Au1 Mg2 [Imma], (100) facet / ML-RPBE / energy of hydrogen adsorption with the revised Perdew–Burke–Ernzerhof (RPBE) functional -0.1 eV
gallium molybdate [Ia-3d], (110) facet / ML-r2SCAN / E_ad of F using r²SCAN 1.4 eV
Al1 Cr2 F15 La2 [R-3c], (10-110) facet / an ML model of the study of adsorption in HSE06 (starting from r²SCAN+rVV10's structures) / DFT-HSE06 adsorption energy of atomic sulfur 0.5 eV
La3 N6 Ti2 [I4/mmm], (103) facet / ML-RPBE / energy of hydrogen adsorption with the revised Perdew–Burke–Ernzerhof (RPBE) functional -1.1 eV
In1 O6 Sb1 Sr3 [P-6m2], (10-10) facet / an ML model of the study of adsorption in HSE06+D4 (starting from r²SCAN+rVV10's structures) / adsorption energy of oxygen from HSE06 with the D4 dispersion correction 1.5 eV
HfTaCP [R3m], (01-12) surface / an ML model of the study of adsorption in HSE06+D4 (starting from r²SCAN's structures) / adsorption energy of hydrogen from HSE06 with the D4 dispersion correction -0.7 eV
Ba1 Ge1 O6 Te1 [P312], (11-22) facet / ML-RPBE / E_ads of OH (RPBE) 1.0 eV
Ga5 N1 Sr6 [R-3c], (01-12) facet / ML-r2SCAN / E_ad of Cl using r²SCAN -3.1 eV
Ti9O2Ge4 [P-3c1], (11-21) surface / ML-RPBE / energy of oxygen adsorption with the revised Perdew–Burke–Ernzerhof (RPBE) functional -3.0 eV
Nb4 Sn1 Te4 [Pbam], (210) facet / ML-RPBE / E_ads of OOH (RPBE) 4.0 eV
Pr5OsTl2 [Pbam], (201) surface / ML-RPBE / energy of oxygen adsorption with the revised Perdew–Burke–Ernzerhof (RPBE) functional -2.6 eV
MgTiO3 [R-3], (0001) surface / an ML model of the study of adsorption in HSE06 (starting from r²SCAN's structures) / CO adsorption energy (HSE06) -0.3 eV
ScSnGePtAu [P-3m1], (01-12) surface / ML-r2SCAN / E_ad of H using r²SCAN -0.3 eV
Ge2 Pb2 Tm5 [Cmce], (001) facet / an ML model of the study of adsorption in HSE06+D4 (starting from r²SCAN's structures) / CO adsorption energy (HSE06+D4) -2.6 eV
Y3Ta3Sn6P4Pt8 [Cmc21], (100) surface / an ML model of the study of adsorption in HSE06+D4 (starting from r²SCAN's structures) / adsorption energy of hydrogen from HSE06 with the D4 dispersion correction -0.5 eV
Li3CrF6 [R-3c], (10-11) surface / an ML model of the study of adsorption in HSE06+D4 (starting from r²SCAN's structures) / adsorption energy of hydrogen from HSE06 with the D4 dispersion correction 0.3 eV